These calculated values have been blurred a little, so none is exact

{"compound": "litharge-type SnO", "system": "F on O's site next to N on O's site", "method": "approximate HSE06", "charge-neutral pair binding energy [eV]": 0.96}